ML-r²SCAN+rVV10 with HSE06 band edges predicts that a rhombohedral CaCO3(0001)/rhombohedral Al4C3(0001) heterostructure has a valence band lineup (CaCO3 measured from Al4C3) of -3.27 eV.
ML-r²SCAN+rVV10 with HSE06 band edges predicts that a cubic Ca3PN(110)/cubic BaTiO3(110) heterostructure, fit 3 has a valence band lineup (Ca3PN measured from BaTiO3) of 3.20 eV.
ML-r²SCAN+rVV10 with HSE06 band edges gives P-3m1 Ge2Sb2Te5(0001) on Ama2 Sr2SnS4(010) a valence band lineup (Ge2Sb2Te5 measured from Sr2SnS4) of 0.92 eV.
ML-r²SCAN+rVV10 with HSE06 band edges predicts that an orthorhombic GeSe(100)/cubic InP(100) heterostructure has a valence band lineup (GeSe measured from InP) of 0.15 eV.
ML-r²SCAN+rVV10 with HSE06 band edges gives a rhombohedral CuRhO2(10-14)/trigonal Si3N4(10-10) heterostructure a valence band lineup (CuRhO2 measured from Si3N4) of 0.45 eV.
ML-r²SCAN+rVV10 with HSE06 band edges predicts that a trigonal SrSb2O6(10-12)/tetragonal HfO2(100) heterostructure has a valence band lineup (SrSb2O6 measured from HfO2) of -0.77 eV.
ML-r²SCAN+rVV10 with HSE06 band edges gives Pa-3 SrN2O6(100) on I-42m Ag2ZnSnS4(001) a valence band lineup (SrN2O6 measured from Ag2ZnSnS4) of -4.40 eV.
ML-r²SCAN+rVV10 with HSE06 band edges predicts that a rhombohedral Ba3V2O8(01-12)/tetragonal Ca2ZnN2(001) heterostructure has a valence band lineup (Ba3V2O8 measured from Ca2ZnN2) of -4.10 eV.
ML-r²SCAN+rVV10 with HSE06 band edges gives a trigonal MgO2H2(0001)/rhombohedral Fe2O3(0001) heterostructure a valence band lineup (MgO2H2 measured from Fe2O3) of -2.10 eV.
ML-r²SCAN+rVV10 with HSE06 band edges gives F-43m CdS(110) on P4/nmm BaHI(001) a valence band lineup (CdS measured from BaHI) of -0.30 eV.
ML-r²SCAN+rVV10 with HSE06 band edges predicts that a cubic KBr(100)/rhombohedral Al2O3(0001) heterostructure has a valence band lineup (KBr measured from Al2O3) of 0.46 eV.
ML-r²SCAN+rVV10 with HSE06 band edges gives P-3m1 SrMg2Sb2(0001) on P21/c Pb2O3(10-1), fit 2 a valence band lineup (SrMg2Sb2 measured from Pb2O3) of 1.46 eV.